AlGaAs2–a-Nb0.5Sc0.5O1.22N0.52 interface | ML-r2SCAN with hybrid band edges (remark: a learned potential made the glass; this method failed a lab check) | conduction band offset (barrier for electrons) -0.13 eV